| Crystal | Space group | Case | Functional | Remark | Result |
|---|---|---|---|---|---|
| CuZr<sub>3</sub>(CaO<sub>4</sub>)<sub>6</sub> | R3, no. 146 | - | ML-r²SCAN+U | - | elastic modulus c<sub>11</sub> 138 GPa |
| Cs<sub>2</sub>Pb<sub>2</sub>Ti<sub>2</sub>O<sub>7</sub> | P-3m1, no. 164 | - | ML-DFT-r2SCAN | - | net spin moment 0.000 μB per atom |
| MgMnIn<sub>4</sub>Se<sub>8</sub> | C2, no. 5 | - | ML-r²SCAN+rVV10 and PBEsol+U | - | largest piezoelectric energy harvesting (PEH) figure of merit 0.66 GPa |
| Rh3AuIn4 | Fd-3m | - | ML-DFT-r2SCAN | - | Re(ε) at 633 nm -1.3 |
| Ga<sub>3</sub>Fe<sub>7</sub>Ni<sub>15</sub>AgPt<sub>6</sub> | P4/mmm, no. 123 | - | ML-DFT-r2SCAN | - | energy of the lowest non-ferromagnetic order relative to the ferromagnetic state 13 meV per magnetic atom |
| KMn<sub>2</sub>FeO<sub>4</sub> | Pmn2<sub>1</sub>, no. 31 | - | ML-r²SCAN+U | - | net spin moment 0.001 μB per atom |
| Mg<sub>17</sub>MnBi<sub>4</sub>Te<sub>14</sub> | I-4m2, no. 119 | - | ML-r²SCAN+rVV10 and HSE06 | - | largest thin-film piezoelectric coefficient e<sub>31</sub>,f 0.097 C/m2 |
| BeSnAsP | I212121 | Sn vacancy, in the growth that favours it most | ML-r²SCAN+rVV10 with HSE06 band edges | further charges may be stable | energy of formation for net charge +1 with the electron chemical potential at the VBM 2.06 eV |
| PdGeCl | R-3m, no. 166 | - | ML-DFT-r2SCAN | - | elastic modulus c<sub>13</sub> 20 GPa |
| LuScAl<sub>3</sub>CuAu<sub>4</sub> | I4mm, no. 107 | - | ML-DFT-r2SCAN | - | reflectance at a wavelength of 633 nm 59.7 % |
| Mo<sub>4</sub>AlSiB<sub>2</sub> | I4/mcm, no. 140 | - | ML-DFT-r2SCAN | - | volume magnetization μ<sub>0M</sub> 0.033 T |
| Ba<sub>2</sub>OS(100) surface | P4/nmm, no. 129 | from the bulk band edges | ML-DFT-HSE06 | - | electron affinity χ 1.26 eV |